All results below come from a machine-learned surrogate that estimates what the named method would give; none is a calculation or measurement. Some random noise has been added.

According to surrogate r2SCAN meta-GGA, the segregation energy per atom (most stable interface position minus a position inside the semiconductor) for an extra B atom between lattice sites at the boundary between SiGe(001) and a film of Sr₅Si₃ (relaxed from COD 8101453) (remark: an idealized interface) equals -2.11 eV.
If you need the minimum segregation energy (interface minus semiconductor interior, at the most favourable site) for substitutional Sb on the Si site at the buried interface of LaSn₃-covered SiGe(110) (remark: an idealized interface), surrogate r2SCAN meta-GGA gives -1.3 eV.
The surrogate r2SCAN meta-GGA prediction for the dopant segregation energy of substitutional C on the Si site where ScNi₂Ga meets Si(111) (remark: an idealized interface) is about -0.45 eV.
Surrogate r2SCAN meta-GGA puts the dopant segregation energy (best interface site relative to the semiconductor interior, negative if the interface is preferred) for Zn at a site normally held by Si at the interface between In (body-centred tetragonal) and SiGe(001) (remark: an idealized interface) at about -0.3 eV.
The dopant segregation energy (best interface site relative to the semiconductor interior, negative if the interface is preferred) for one Ti atom in an interstitial position at the interface between Y₅Ge₃ and Si(111) (remark: an idealized interface), according to surrogate r2SCAN meta-GGA, is -1.6 eV.
The dopant segregation energy (positive if the dopant prefers the semiconductor interior to every interface site) obtained with surrogate r2SCAN meta-GGA for interstitial H sitting between the NiAl film and the Si(110) surface (remark: an idealized interface) is -1.0 eV.
If you need the interface segregation energy (referenced to the dopant inside the semiconductor, negative if the best interface site attracts it) for the As_Si substitutional defect located at the Si(111)/CuGa₂ (relaxed from COD 1524302) boundary (remark: an idealized interface), surrogate r2SCAN meta-GGA gives -0.85 eV.
Using surrogate r2SCAN meta-GGA, we find that the segregation energy (minimum dopant energy over interface sites minus its energy within the semiconductor) for one Co atom in an interstitial position where Zr₅Ge₃ meets Si(110) (remark: an idealized interface) is -2.1 eV.
The surrogate r2SCAN meta-GGA data give the segregation energy per atom (most stable interface position minus a position inside the semiconductor) for one Mn atom in an interstitial position located at the Si(001)/Zr₀.₉Al₀.₁O₁.₉₅ boundary (remark: an idealized interface; a learned potential made the glass) as 0.3 eV.
Checked the surrogate r2SCAN meta-GGA interfacial dopant segregation energy for substitutional S on the Si site at the boundary between Si(111) and a film of Pd₅B₂ (remark: an idealized interface) and got -1.8 eV.
In surrogate r2SCAN meta-GGA, the dopant segregation energy (positive if the dopant prefers the semiconductor interior to every interface site) associated with C at a site normally held by Si placed at the PdGa-on-Si(111) interface (remark: an idealized interface) is about 0.0 eV.
At the surrogate r2SCAN meta-GGA level, the best-site segregation energy (interface minus semiconductor interior) for substitutional In on the Si site at the interface of Pt₂Ga₃ (relaxed from COD 7221119) on Si(111) (remark: an idealized interface) is -1.3 eV.
The table lists the surrogate r2SCAN meta-GGA dopant segregation energy (positive if the dopant prefers the semiconductor interior to every interface site) for interstitial Zn at the plane of contact between Tl (hcp) and Ge(111) (remark: an idealized interface) as -2.10 eV.
Next is the In/Si(110) heterointerface hosting a substitutional Mg atom (remark: an idealized interface), where surrogate r2SCAN meta-GGA puts the interface segregation energy (lowest-energy interface site minus semiconductor bulk site) at -2.15 eV.
Result for Ga occupying one Si site at the interface of SiGe(110) with an overlayer of TiSi₂ (remark: an idealized interface), surrogate r2SCAN meta-GGA level, dopant segregation energy: about -0.3 eV.
For the Y₀.₈Sr₀.₂O₁.₄/Si(001) heterointerface hosting Se substituting for Si (remark: an idealized interface; a learned potential made the glass), surrogate r2SCAN meta-GGA gives the minimum segregation energy (interface minus semiconductor interior, at the most favourable site) as about -0.7 eV.
